Estimates from a network trained on simulations for materials that may not exist (not calculations):

## Zr2RuPtAs2 (space group I-42d)
ML-r2SCAN shifted to the HSE06 gap results
refractive index along the c axis at 589 nm: 5.15

## KPtPaS3 (space group Cmcm)
ML-r2SCAN shifted to the HSE06 gap results
refractive index along the c axis at 589 nm: 3.91

## Tl4InSbF12 (space group #123)
ML-r2SCAN+rVV10 shifted to the HSE06 gap results
refractive index along the c axis at 589 nm: 1.75

## Rb3AuTe2 (space group R-3c)
ML-r2SCAN+rVV10 shifted to the HSE06 gap results
refractive index along the c axis at 589 nm: 2.63

## Sr2CaAsCl3 (space group #123)
ML-r2SCAN+rVV10 shifted to the HSE06 gap results
refractive index along the c axis at 589 nm: 2.21

## K4Rb8NaLi3O8 (space group #115)
ML-r2SCAN+rVV10 shifted to the HSE06 gap results
refractive index along the c axis at 589 nm: 1.79

## Cu2(SeH)3Cl (space group #62)
ML-r2SCAN shifted to the HSE06 gap results
refractive index along the c axis at 589 nm: 2.56

## YSnSe3 (space group #162)
ML-r2SCAN+rVV10 shifted to the HSE06 gap results
refractive index along the c axis at 589 nm: 3.09

## C8H11NO3S2 (space group #2)
ML-r2SCAN+rVV10 shifted to the HSE06 gap results
refractive index along the c axis at 589 nm: 1.84

## Rb4Sb2S5 (space group #62)
ML-r2SCAN shifted to the HSE06 gap + SOC results
refractive index along the c axis at 589 nm: 2.27

## LaFe(AsO4)2 (space group #119)
ML-r2SCAN+U shifted to the HSE06 gap results
refractive index along the c axis at 589 nm: 2.14

## Ca4Cs5O10 (space group Cmme)
ML-r2SCAN shifted to the HSE06 gap results
refractive index along the c axis at 589 nm: 1.75

## Rb2CsSbF6 (space group R3)
ML-r2SCAN shifted to the HSE06 gap results
refractive index along the c axis at 589 nm: 1.54

## Rb5LiSc2Cu2F16 (space group #8)
ML-r2SCAN shifted to the HSE06 gap results
refractive index along the c axis at 589 nm: 1.46

## CrI3 (space group #148)
ML-r2SCAN+U+rVV10 shifted to the HSE06 gap results
refractive index along the c axis at 589 nm: 2.92

## Zn2NCl (space group #33)
ML-r2SCAN shifted to the HSE06 gap results
refractive index along the c axis at 589 nm: 2.07

## RbBrF4 (space group #140)
ML-r2SCAN shifted to the HSE06 gap results
refractive index along the c axis at 589 nm: 1.60

## ErPtO3 (space group #62)
ML-r2SCAN+U shifted to the HSE06 gap results
refractive index along the c axis at 589 nm: 3.42

## Ba2SrUO6 (space group #148)
ML-r2SCAN shifted to the HSE06 gap results
refractive index along the c axis at 589 nm: 1.95

## YSc2AlS6 (space group #49)
ML-r2SCAN+rVV10 shifted to the HSE06 gap results
refractive index along the c axis at 589 nm: 2.67

## SrY6Si3B6O24F2 (space group P3m1)
ML-r2SCAN shifted to the HSE06 gap results
refractive index along the c axis at 589 nm: 1.75

## LaScBi2O6 (space group #2)
ML-r2SCAN shifted to the HSE06 gap + SOC results
refractive index along the c axis at 589 nm: 2.36

## Sr2AlRuO6 (space group #166)
ML-r2SCAN shifted to the HSE06 gap results
refractive index along the c axis at 589 nm: 2.51

## Ra4BrClO2F2 (space group #156)
ML-r2SCAN+rVV10 shifted to the HSE06 gap results
refractive index along the c axis at 589 nm: 1.80